Machine-learning estimates, not calculations

## InGaZnO4 (space group P2/m), substitutional Nb on the Zn site immediately neighbouring La occupying one Ga site, an ordered alloy
ML-HSE06 results
binding energy in the neutral charge state: 0.17 eV

## baddeleyite (ZrO2), Ba_Zr-P_Zr pair
estimated HSE06 results
remark: shallow levels aren't counted
ε(-1/-3) − E_V: 4.59 eV

## alpha-quartz SiO2 (space group P3221), substitutional yttrium on the silicon sublattice beside gallium in place of one silicon atom
ML-HSE06 results
energy released by the reaction Ga_Si(0) + Y_Si(+1) → Ga_Si–Y_Si(+1): 1.43 eV

## cubic BN, extra F atom between lattice sites and a single C atom replacing B on neighbouring sites
surrogate HSE06 results
remark: shallow levels aren't counted
(+1/0) level measured from the valence band maximum: 0.6 eV

## theta-Al2O3, complex of substitutional tellurium on the oxygen sublattice and zirconium in place of one aluminum atom
ML-HSE06 results
remark: shallow levels aren't counted
ε(+3/+2) − E_V: 1.04 eV

## wurtzite BeO, single H interstitial adjacent to Y occupying one Be site
ML-predicted HSE06 results
binding energy (positive if they attract) (Fermi level at the valence band's top): -0.43 eV

## wurtzite GaN (space group P63mc), nearest-neighbour pair of an extra Cu atom between lattice sites and the Ti_Ga substitutional defect
ML-estimated HSE06 results
binding energy of the complex formed via Ti_Ga(0) + Cu_i(+1) + e⁻ → Ti_Ga–Cu_i(0): 0.9 eV

## zinc-blende GaAs, complex of substitutional B on the Ga sublattice and Sr at a Ga site
ML-HSE06 results
remark: shallow levels aren't counted
0/-1 ionization level above the VBM: 0.23 eV

## monoclinic HfO2, In_Hf-Na_Hf complex
surrogate HSE06 results
remark: shallow levels aren't counted
location of ε(+1/0) above the valence band edge: 0.49 eV

## 4H-SiC, Be occupying one Si site adjacent to the Ni interstitial
estimated HSE06 results
binding energy (positive if they attract) (Fermi level at the valence band's top): 1.96 eV

## SiGe, ordered as zinc blende (the real alloy is random), nearest-neighbour pair of a single Li interstitial and a single Al atom replacing Si
surrogate HSE06 results
binding energy of the pair in charge state 0: 0.4 eV

## anatase TiO2 (space group I41/amd), Cl_i-O_i pair
ML-HSE06 results
binding energy (attraction positive) for Cl_i(0) + O_i(-2) → Cl_i–O_i(-2): 0.48 eV

## zinc-blende InP, As substituting for In and Mg at a site normally held by In side by side
ML-predicted HSE06 results
remark: shallow levels aren't counted
ε(+1/0) − E_V: 0.87 eV

## hexagonal La2O3 (space group P-3m1), F_O substitution next to phosphorus on the oxygen site
surrogate HSE06 results
remark: shallow levels aren't counted
transition level below conduction band (+4/+2): 3.07 eV

## sphalerite ZnSe, nearest-neighbour pair of a single Zn vacancy and P substituting for Zn
ML-predicted HSE06 results
fixed-charge binding energy (q = -1): 0.95 eV

## Hf0.5Zr0.5O2 in hafnia's polar orthorhombic form, with Hf and Zr in alternate (001) planes, Sc on the Zr site paired with a Zr vacancy
ML-predicted HSE06 results
defect-pair binding energy for Sc_Zr(0) + v_Zr(0) → Sc_Zr–v_Zr(0): 0.74 eV

## beta-Ga2O3 (space group C2/m), C on O's site next to P on Ga's site
ML-predicted HSE06 results
stabilization energy of the pair in C_O(0) + P_Ga(0) → C_O–P_Ga(0): 2.62 eV

## diamond cubic Si, Sb_Si substitution paired with interstitial sodium
ML-predicted HSE06 results
neutral binding energy: -0.05 eV

## ZnS, S-site N with an adjacent S vacancy with charge -1, zinc-blende
estimated r2SCAN results
migration barrier: 2.61 eV

## wurtzite AlN, nearest-neighbor pair of strontium at an aluminum site and a Fe_Al substitution
ML-estimated HSE06 results
remark: shallow levels aren't counted
0/-1 thermodynamic level (from VBM): 1.45 eV

## wurtzite ZnO (space group P63mc), As on Zn's site next to interstitial vanadium (V, which isn't a vacancy)
estimated HSE results
remark: shallow levels aren't counted
(5+/4+) thermodynamic transition level below the conduction band edge: 2.03 eV

## quartz-type GeO2, Ta_Ge substitutional defect in the first coordination shell of Ca occupying one Ge site
ML-HSE06 results
E_B (neutral): 4.22 eV

## zinc-blende ZnTe, one H atom in an interstitial position and one Be atom in place of a host Zn atom side by side
surrogate HSE06 results
charge-neutral pair binding energy: 0.33 eV

## diamond (C), Be_C-Cl_i complex
ML-estimated HSE06 results
remark: shallow levels aren't counted
0/-1 level relative to the VBM: 2.09 eV